Rough figures, taken from calculations and perturbed at random

formula  symmetry  case  method  0/-1 ionization level above the VBM [eV]
monoclinic HfO2  P21/c  S on O's site  approximate HSE06  5.42